Estimates, from a fitted model

Table. ML-estimated band gap [eV].
Cs3IO5 (#63): 3.3
Na10Zn4Ge4S17: 3.2
LiCl0.85F0.15: 9.1
Mo2O14Rb2Rh3: 1.4
La2AlCoO6: 2.2
Cs2HfS6Zn3: 3.1
GdK4Y3PdS10: 1.9
B4Ir(GeO3)2: 3.6
ordered C2SI0.5Cl0.5N: 2.9
Sn0.97Rh0.03O2: 3.7
ZnN1.95Y0.05H6Cl2: 5.5
Ag2.06Zn1.02Ge0.5529Sn0.0171Si0.41Se4: 1.8
P0.85As0.15PdS: 1.3
Ti2AgBiO6 (#2): 2.7
K2Nb4O11: 3.6
CuIn3As2Te2: 0.54